Within ML-r2SCAN meta-GGA, Sr and Pt on each other's sites in Sr3La9Pt2Rh6 in P-62m (charge: 0) is found to have an energy required to interchange two atoms on nearby lattice sites of 2.39 eV.

Within ML-r²SCAN+rVV10, a neutral Sc-site vacancy in YAg2ScS4 in P2/m (Sc-rich) is found to have an E_form of 8.30 eV.